# Values estimated by a neural network for real and hypothetical materials

ML-r²SCAN+rVV10 run on B16.6Hf11Al10.2O62.2 glass (remark: a learned potential made the glass) finished: per-atom formation energy = -3.09 eV per atom
ML-r²SCAN+rVV10 run on (Si0.75Zr0.25)O2 glass (remark: a learned potential made the glass) finished: Young's modulus = 68 GPa
ML-r2SCAN run on film of crystalline SrMoC2 on a-ZrO2 (remark: a learned potential made the glass) finished: rigid work of separation = 2.76 J/m2
ML-r²SCAN with HSE06 band edges run on MgSiAsP (Cc, monoclinic), P vacancy defect (remark: further charges may be stable) finished: (+/0) thermodynamic transition level above the valence band edge = 0.92 eV
ML-r²SCAN with HSE06 band edges run on Fe3Si/Ge(100) stack (remark: this method failed a lab check) finished: n-SBH = 0.53 eV
ML-r2SCAN run on Ru3Ta on amorphous HfO2 with 2 O/nm² between them (remark: a learned potential made the glass; this method failed a lab check) finished: gate electrode EWF = 4.33 eV
ML-r²SCAN+rVV10 with HSE06 band edges run on Cu3Au(111)–ZrO2(210) (polar orthorhombic hafnia type) interface finished: n-SBH = 2.23 eV
ML-HSE06 run on Ag2Ca2TeO6 (C2/m) finished: clamped-ion dielectric permittivity ε(∞) = 3.36
ML-r²SCAN+rVV10 with HSE06 band edges run on face-centered cubic Al(110) deposited on tetragonal ZnGeP2(101) (remark: this method failed a lab check) finished: n-SBH = 1.09 eV
ML-r²SCAN+rVV10 run on rhombohedral KLuS2(0001) on top of t-HfO2(001) (remark: this method failed a lab check) finished: interface separation energy = 0.21 J/m2
ML-r2SCAN run on Na4ReO5 (P-1, triclinic) (remark: without LO-TO splitting) finished: ω_max(Γ) = 786 cm⁻¹
ML-r2SCAN run on In3Si33BC36 (Cm, monoclinic) finished: ΔH_f = -0.18 eV per atom